Estimates, from a fitted model

# ML-estimated lattice parameter a [Å]; ML-estimated Debye temperature [kelvins]; ML-estimated Hill shear modulus [GPa]; ML-estimated average atomic volume [Å^3]
Ge2HgRh2 (space group I4/mmm) 3.974, 262, 50, 16.64
FTeTm (space group P4/nmm) 4.073, 227, 30, 22.0
BO9Sm3Te (space group P3) 9.05, 409, 58, 12.60
Fe0.98Te0.26O0.74 (space group P4/nmm) 3.630, 283, 31, 13.92
Ca4O12Re2Zn (space group R-3m) 6.31, 401, 53, 12.02
MgTe3 (space group P-421m) 7.59, 185, 15, 31.3
Al2IrPt (space group P4/mmm) 4.192, 349, 100, 13.87
F4FeH4N (space group P42/mbc) 6.40, 383, 17, 9.16
AgBr6SbTl2 (space group Fm-3m) 10.63, 122, 7.9, 32.4
ZrAu0.81Pb1.19 (space group P-62m) 7.35, 203, 40, 22.4
Cl3CoK (space group P63/mmc) 6.77, 210, 10, 24.4
Co8Nd26Pb9 (space group P4/mbm) 9.90, 169, 21, 27.8
In2NbSe7Ti (space group Fd-3m) 9.25, 202, 20, 24.2